S2SeZr [P2_1/m, No. 11] by ML-r²SCAN → vibrational free energy at 50 K 38.9 meV atom⁻¹